ML-DFT-r2SCAN gives CaHoFe2O6 in Pmn2_1, No. 31 a shear elastic modulus of 84 GPa.
ML-DFT-r2SCAN gives Ca2LaRhO6 in P21/c a shear elastic modulus of 48.3 GPa.